Machine-learning estimates, not calculations

CuInS$_{2}$(110) on Sc$_{2}$Se$_{3}$(001)
functional: ML-predicted r2SCAN+rVV10
ideal work of separation: 1.22 J/m^2

A15 W(110) on Fe$_{2}$B(001)
functional: ML-predicted r2SCAN+rVV10
ideal work of separation: 5.2 J/m^2

WC(11$\bar{2}$0) on SrF$_{2}$(111)
functional: ML-predicted r2SCAN+rVV10
remark: this method failed a lab check: work of separation
ideal work of separation: 0.69 J/m^2

LiZn(100) on TbPO$_{4}$(110)
functional: ML-predicted r2SCAN+rVV10
remark: this method failed a lab check: work of separation
ideal work of separation: 0.98 J/m^2